Estimates, from a fitted model

For each compound: ML-estimated bandgap [electronvolts]; ML-estimated formation enthalpy [eV per atom]; ML-estimated bulk modulus K [gigapascals]; ML-estimated melting temperature [K]
Sc2WO6 (scandium tungsten oxide) | 3.91 -3.2 190 2271
Ca0.75Eu1.25CoO4 | 1.82 -2.7 147 1853
Pr2O2(GeN2) | 2.98 -2.2 121 1886
BaFe2(AsO4)2 | 2.44 -1.9 59 1375
hexagonal Nd2.95Sm0.05WBr3O6 (P6_3/m, No. 176) | 3.31 -3.0 91 1663
K3Ti3VS10 (potassium titanium vanadium sulfide) | 0.76 -1.4 27.9 1057
monoclinic Nd3Si1.7Ge0.3S8Br (C2/c, No. 15) | 2.85 -1.7 55 1473
Y3Cr3TeO11 | 2.55 -2.9 172 2073